Formula & Symmetry & Case & Theory & Remark & Result \\
\hline
La$_4$Sc$_{12}$Si$_3$SnTe$_{12}$ & P4/mmm & - & ML-r2SCAN+rVV10 & - & predicted band gap 0.0 eV \\
FeSn$_{22}$SbO$_{48}$ & Cmm2 & - & ML-r2SCAN+rVV10, without spin-orbit coupling, over all directions & - & mean electron mass 0.27 m_e \\
ZnMgS (25% Zn)/ZnCdS (37.5% Zn) heterostructure (substrate: GaAs(001)) & - & - & ML-HSE06+SOC & this method failed a lab check & electron barrier from the first layer into the second -1.0 eV \\
CaPdPt & Imma & (011) surface & ML-RPBE & - & adsorption energy of CH3 by RPBE 0.6 eV \\
Ti3Pt2Si3 & Cmcm & - & ML-r²SCAN & - & bulk modulus 181 GPa \\
Y$_2$HfS$_5$ & Pnma & - & ML-r²SCAN & - & hole mass 0.7 m_e \\
Zr$_8$AlZn$_4$Tc & P$\bar{3}$m1 & - & ML-r²SCAN & - & energy of formation -0.3 eV/atom \\
NbPtSi on CdZnTe2(110) & - & - & ML-r²SCAN & - & interface energy 1.3 J/m² \\